{"compound": "CsF₆LaTl₂", "space_group": "R3, No. 146", "method": "ML-r²SCAN+rVV10 shifted to the HSE06 gap", "refractive index at 589 nm (across c)": 1.68}
{"compound": "As₂Ba₃O₁₄TeZn₃", "space_group": "P321, No. 150", "method": "ML-r²SCAN shifted to the HSE06 gap", "refractive index at 589 nm (across c)": 1.80}
{"compound": "O₆SrWZr", "space_group": "P-31c, No. 163", "method": "ML-r²SCAN shifted to the HSE06 gap", "refractive index at 589 nm (across c)": 2.09}
{"compound": "ILaO₆Ra", "space_group": "P312, No. 149", "method": "ML-r²SCAN shifted to the HSE06 gap", "refractive index at 589 nm (across c)": 1.85}
{"compound": "Hf₅O₁₂Rb₄", "space_group": "P-3, No. 147", "method": "ML-r²SCAN+rVV10 shifted to the HSE06 gap", "refractive index at 589 nm (across c)": 1.90}
{"compound": "KAuF₄ (potassium tetrafluoroaurate)", "space_group": "I4/mcm, No. 140", "method": "ML-r²SCAN shifted to the HSE06 gap", "refractive index at 589 nm (across c)": 1.57}
{"compound": "RuMgTi(VO4)3", "space_group": "R3c", "method": "ML-r²SCAN shifted to the HSE06 gap", "refractive index at 589 nm (across c)": 2.56}
{"compound": "NiPtCl6", "space_group": "R-3", "method": "ML-r²SCAN+U shifted to the HSE06 gap", "refractive index at 589 nm (across c)": 2.33}